amorphous Si0.98B0.02O0.067N1.282 by ML-r2SCAN with HSE06's shift (remark: a learned potential made the glass; this method failed a lab check) → estimated E_Tauc 4.52 eV